ML zirconium nitride chloride supported on arsenic(01-12) was studied in ML-r2SCAN+rVV10 with HSE06 band edges (remark: this method failed a lab check), where its electron injection barrier equals 0.22 eV.
Sc2OZr4 [Cmmm] was studied in ML-r2SCAN, where its plasma energy equals 3.18 eV.
Ba3As2O8 (01-15) [R-3m] was studied in ML-r2SCAN+rVV10, where its ionisation energy equals 6.40 eV.
An O(i) center in Ni3BeO4 [P-43m] was studied in ML-HSE06 (remark: further charges may be stable), where its (+1/0) charge transition level above the VBM equals 0.50 eV.
Within ML-r2SCAN+rVV10, Ga2S3 [I41md] is found to have a mh* of 1.29 m₀.
A Co(i) center in Ba2ScO3Cl [P4/nmm] was studied in an ML model of the study of a defect (r2SCAN, against HSE06's band edges) (remark: further charges may be stable), where its energy of formation of the defect with the Fermi energy at the gap centre, in the growth limit that favours it equals 2.67 eV.
Within ML-HSE06, PbPuTiO6 [P-31c] is found to have an estimated bandgap of 2.37 eV.
An Al(Zn) center in MgZn2N2 [P-3m1] was studied in ML-r2SCAN with HSE06 band edges (remark: further charges may be stable), where its (+1/0) charge transition level above the VBM equals 1.46 eV.
tantalum trialuminide on O-terminated diamond(110) was studied in ML-r2SCAN, where its interfacial energy equals -3.37 J m-2.
Within ML-r2SCAN, amorphous P48Al30In11Ga11 oxide (remark: a learned potential made the glass) is found to have a DC dielectric constant of 6.14.
Mn replacing Y in La3YO6 (lanthanum yttrium oxide) [R-3] was studied in ML-r2SCAN with HSE06 band edges (remark: further charges may be stable), where its (+1/0) charge transition level above the VBM equals 2.33 eV.
Within ML-r2SCAN, K6Ta3Nb3O12(InO3)4 (10-10) [P-62m] is found to have an ionisation energy of 5.62 eV.
Ba2HOI [P3m1] (at a temperature of 300 K) was studied in ML-r2SCAN+rVV10, where its isotope-pure lattice thermal conductivity (LTC) equals 3.5 W/m·K.
Within ML-r2SCAN+U and HSE06, K2Li3FeO4 [P21/c] is found to have a low-frequency dielectric constant of 9.8.
Within ML-r2SCAN+rVV10, rhodium trifluoride (10-14)/LaCuO2(01-12) (remark: this method failed a lab check) is found to have a separation work of 2.07 J m-2.
Within ML-r2SCAN, AgSCN [Pnnm] is found to have a mh* of 1.34 m₀.